Estimated by a model fitted to DFT

- SrCN2 (01-12) (R-3m) covered by CaTiO3 (001) (Pnma): estimated r2SCAN+rVV10 ideal work of separation 1.21 J m⁻²
- F-43m InP(100) on F-43m CdSe(100): estimated r2SCAN+rVV10 ideal work of separation 2.51 J m⁻²
- Ag2BaSnS4 (001) (I222) covered by Ir (110) (Fm-3m): estimated r2SCAN+rVV10 (remark: this method failed a lab check: work of separation) ideal work of separation 2.21 J m⁻²
- Pm-3m Fe4N(100) on P63mc MgTe(10-10): estimated r2SCAN+rVV10 (remark: this method failed a lab check: work of separation) ideal work of separation 1.28 J m⁻²